Machine-learning estimates, not calculations

rock-salt ZrN, diffusion of N-site Pd via N vacancies; ML-estimated r2SCAN; migration barrier 3.61 eV
α-quartz SiO2, H–Sc defect pair (H_{i}–Sc_{Si}); estimated HSE06; binding energy of the complex (positive if bound) for Fermi level at the valence band maximum 0.73 eV